(001) O$_{2}$Rh$_{4}$BGa surface (P4/mmm)
functional: ML-r²SCAN
work function φ: 5.7 eV

TbTi4 (Imma), (011) surface
functional: ML-r²SCAN
work function φ: 3.3 eV

(121) Ba$_{4}$Y$_{2}$Mg$_{10}$Ag$_{5}$ surface (Immm)
functional: ML-r²SCAN
work function φ: 3.0 eV

Zr4PdMn (I422), (111) surface
functional: ML-r²SCAN
work function φ: 3.7 eV

FeIn2O5 (C2/c), (10-1) surface
functional: ML-r²SCAN
work function φ: 6.0 eV

Zr3Zn5 (Cmcm), (110) surface
functional: ML-r²SCAN
work function φ: 4.1 eV

(0001) Ba$_{2}$RhPt surface (R3m)
functional: ML-r2SCAN+rVV10
work function φ: 2.6 eV

(001) Ba$_{6}$Sr$_{3}$Mg surface (P2$_{1}$/m)
functional: ML-LDA
work function φ: 2.6 eV

(001) SrMgGa$_{2}$Al surface (I$\bar{4}$m2)
functional: ML-r²SCAN
work function φ: 2.6 eV

(130) Pr$_{2}$Cu$_{3}$S surface (Cmmm)
functional: ML-r²SCAN
work function φ: 3.0 eV

(11$\bar{2}$0) Ti$_{4}$BCS$_{2}$ surface (P$\bar{3}$m1)
functional: ML-r2SCAN+D4
work function φ: 3.5 eV

(112) RuHgAs surface (I4/mmm)
functional: ML-PBEsol
work function φ: 4.6 eV

(311) Co$_{3}$Pt surface (Fm$\bar{3}$m)
functional: ML-r²SCAN
work function φ: 4.6 eV

V12Zn3Al (Pmmm), (100) surface
functional: ML-r²SCAN
work function φ: 4.2 eV

Y3IrC (Cmcm), (021) surface
functional: ML-r²SCAN
work function φ: 3.0 eV

(10$\bar{2}$) Nb$_{3}$BN surface (P2$_{1}$/m)
functional: ML-r²SCAN
work function φ: 3.8 eV